These calculated values have been blurred a little, so none is exact.

Note on a Σ5(210) grain boundary in Mo with O in hole 1: E_seg per defect with approximate r2SCAN (Ansatz, on a learned potential's structure, mesh ang: 32) is -3.19 eV.
Question: For the W Σ13(134) GB with interstitial H at site 2, what is the E_seg per defect in approximate r2SCAN (VASP, on a learned potential's structure, cutoff ev: 450, mesh ang: 32, semicore: True)? Answer: about -0.82 eV.
If you need the E_seg per defect for a Σ5(310) boundary in tungsten modeled in a 2-fold cell with an interstitial hydrogen impurity at site 1, approximate r2SCAN (VASP, on a learned potential's structure, coarse mesh) gives about -1.15 eV.
Approximate r²SCAN predicts the E_seg per defect for the second variant of the Σ13(510) copper grain boundary with sulfur replacing the host atom at the tight site to be -1.81 eV.
According to approximate r2SCAN (VASP, on a learned potential's structure, coarse mesh), the E_seg per defect for a (10-13) grain boundary in Ru with its roomy atom taken out equals -0.63 eV.
According to approximate r2SCAN (VASP, on a learned potential's structure, cutoff ev: 450, mesh ang: 24), the E_seg per defect for a Σ17(410) grain boundary in Ir, second form, with S in hole 1 and N for its roomy atom, in a 2-fold cell equals -1.04 eV.
Q: What is the approximate r2SCAN (Ansatz, on a learned potential's structure, coarse mesh) E_seg per defect for a Σ5(310) grain boundary in Mo with C in hole 2 and C for its roomy atom, in a 2-fold cell? A: 0.06 eV.
For a system consisting of the Cu Σ7(123) GB co-doped with S (interstitial site 3) and C (tight substitutional site) in a 2× cell, the approximate r2SCAN (Ansatz, on a learned potential's structure, grain ang: 14, mesh ang: 32, relaxed ang: 10) E_seg per defect is about -0.8 eV.
When the 6-fold supercell of a Σ = 3 (111) boundary in copper (form II) with carbon occupying interstice 1 is treated with approximate LDA (Quantum ESPRESSO, on a learned potential's structure), the E_seg per defect is 0.20 eV.
